Estimates from a network trained on simulations for known or invented materials:

compound & space group & system & functional & remark & result \\
\hline
AgMg(110) on LiF(001) (rock salt structure) & - & - & ML-r2SCAN+rVV10 & this method failed a lab check & reversible work per unit area to separate the interface into two free surfaces 0.3 J m⁻² \\
Cu1 Ni1 Pd14 & Amm2, orthorhombic & - & ML-r2SCAN meta-GGA & - & shear elastic modulus 52 GPa \\
Na2 Pd3 Tl1 & R-3m, rhombohedral & (0001) face & ML-r2SCAN meta-GGA & - & work function 3.1 eV \\
Hf4 N2 Zr1 & Cmcm, orthorhombic & (010) face & ML-DFT (PBEsol) & - & work function 3.6 eV \\
tetragonal Cu2CdSiTe4(103) on top of hexagonal MnTe(10-10), lattice match 2 & - & - & ML-r2SCAN+rVV10 with HSE06 band edges & - & valence band step from MnTe to Cu2CdSiTe4 0.0 eV \\
Lu2 O3 & Immm, orthorhombic & Mg dopant on a Lu site & ML-HSE06 hybrid DFT & further charges may be stable & (0/1+) charge transition level above the VBM 0.4 eV \\
non-crystalline Si24As14Sb29Te26S7 & - & - & ML-r2SCAN+D3 & a learned potential made the glass & energy of formation (E_form) 0.0 eV per atom \\
Bi2 Mo2 O9 & Pbcn, orthorhombic & (010) face, from the bulk band edges & ML-r2SCAN meta-GGA & - & ionization potential (IP) 7.7 eV \\
Li3Sn2ClF6 & P21 & - & ML-r2SCAN meta-GGA & without LO-TO splitting & ω_max(Γ) 550 cm-1 \\
F5 Hf1 Li1 & P-1, triclinic & - & ML-r2SCAN meta-GGA & - & effective mass of holes 12 m_0 \\
N6 W5 & P63/mcm, hexagonal & - & ML-r2SCAN meta-GGA & - & average linear thermal expansivity at T = 300 K 4 ×10⁻⁶ K⁻¹ \\
Hf3 Rb4 S12 U1 & Im-3m, cubic & - & ML-r2SCAN+rVV10 & - & enthalpy of formation -1.6 eV per atom \\
Fe1 N3 Ru2 & I4/mmm, tetragonal & (001) face & ML-RPBE & - & RPBE adsorption energy of CO -0.8 eV \\
Au3 O12 Sc4 Y1 & P-1, triclinic & at 300 K & ML-r2SCAN meta-GGA & - & κ_lat without phonon-isotope scattering 8 W/mK \\
interface of In0.6875Al0.3125As0.6875P0.3125 with Al0.8125Ga0.1875As (substrate: GaAs(001)) & - & - & ML-HSE06+SOC & this method failed a lab check & conduction band step from In0.6875Al0.3125As0.6875P0.3125 to Al0.8125Ga0.1875As 0.2 eV \\
RuAl deposited on InAlP2(001) & - & - & ML-r2SCAN with HSE06 band edges & this method failed a lab check & n-SBH 1.2 eV \\